Estimates from a network trained on simulations for known or invented materials (not first-principles results):

According to ML-HSE06 + spin-orbit coupling, the interface of In<sub>0.6875</sub>Al<sub>0.0625</sub>Ga<sub>0.25</sub>As with In<sub>0.5</sub>Al<sub>0.1875</sub>Ga<sub>0.3125</sub>P, coherently strained to (001)-oriented InP (remark: this method failed a lab check) has a valence band offset (In<sub>0.6875</sub>Al<sub>0.0625</sub>Ga<sub>0.25</sub>As relative to In<sub>0.5</sub>Al<sub>0.1875</sub>Ga<sub>0.3125</sub>P) of 0.37 eV.